At the ML-r2SCAN level, a neutral Si vacancy in TiSi3 in Pm-3m (Si-rich) shows a formation energy of -0.51 eV.